Estimates only: a machine-learned model predicted what each named method would give, and no value below is a calculation or measurement. Some random noise has been added.

Surrogate HSE06 puts the neutral-pair binding energy (positive when the pair is more stable than its separate neutral parts) for the V_Si defect and a single Fe atom replacing Si on neighbouring sites in SiGe (F-43m) at 0.65 eV.
Within surrogate HSE06, the pair stabilization energy (energy saved by combining two neutral defects into a neutral complex) for the 1NN complex of one Ti atom in an interstitial position with the Zr_Si substitutional defect in Si (Fd-3m) comes to about 0.9 eV.
The table lists the surrogate HSE06 neutral complex binding energy for the N_i defect and substitutional Re in adjacent positions in the Ge (Fd-3m) lattice as 1.97 eV.
For one Sr atom in place of a host Ge atom next to the Cu-on-Ge substitution in germanium (remark: all defects neutral), we find the surrogate HSE06 pair binding energy to be 1.77 eV.
Evaluating the interstitial-to-cluster binding energy for an extra Na atom between lattice sites held at the dopant-decorated vacancy As2V in germanium (remark: all defects neutral) with surrogate HSE06 gives 1.78 eV.
Entry for the nearest-neighbour pair of substitutional Se on the Ge site and the Fe-on-Ge substitution in SiGe: surrogate HSE06 neutral complex binding energy = 1.7 eV.
